Estimated by a model fitted to DFT

According to ML-predicted HSE06, a Bi_Si substitution next to germanium substituting for carbon in 4H-SiC (remark: shallow levels aren't counted) has a +1/-1 level below the conduction band minimum of 0.72 eV.